Estimates for ideal, clean interfaces

crystal	functional	remark	result
cubic TaC(100) grown on tetragonal Ba2OTe(001)	ML-predicted r2SCAN+rVV10	this method failed a lab check: work of separation	separation work 0.63 J/m^2
hexagonal NiAs(10-10) grown on rhombohedral Ni3Se2(01-12)	ML-predicted r2SCAN+rVV10	-	separation work 1.08 J/m^2
body-centered cubic W(111) grown on NaCl-type NaI(100)	ML-predicted r2SCAN+rVV10	this method failed a lab check: work of separation	separation work 0.63 J/m^2
tetragonal TiAl(101) grown on quartz-type AlAsO4(10-12)	ML-predicted r2SCAN+rVV10	this method failed a lab check: work of separation	separation work 2.9 J/m^2
MgCu2-type ZrW2(110) grown on tetragonal FePt(100)	ML-predicted r2SCAN+rVV10	-	separation work 5.99 J/m^2
tetragonal CoSn2(100) grown on body-centered cubic Ta(111)	ML-predicted r2SCAN+rVV10	-	separation work 3.67 J/m^2
orthorhombic Ca2SnO4(010) grown on layered LiNbO2(0001)	ML-predicted r2SCAN+rVV10	-	separation work 1.6 J/m^2
γ-Ni(110) grown on wurtzite-stannite Cu2HgSiSe4(110)	ML-predicted r2SCAN+rVV10	this method failed a lab check: work of separation	separation work 2.02 J/m^2
hexagonal Mg(0001) grown on cubic InP(111)A	ML-predicted r2SCAN+rVV10	this method failed a lab check: work of separation	separation work 1.08 J/m^2
hexagonal Zr5Si3(10-10) grown on cubic Ta3Al2C(110)	ML-predicted r2SCAN+rVV10	-	separation work 3.7 J/m^2
CuAu(101) on TaSi2(10−11) (C40 structure)	ML-predicted r2SCAN+rVV10	this method has passed no lab check, and failed one on pairs that react	ideal work of separation (W_sep) 2.75 J/m^2
Fd-3m ZrMo2(111) on R-3c Al2O3(01-12)	ML-predicted r2SCAN+rVV10	this method failed a lab check: work of separation	separation work 2.2 J/m^2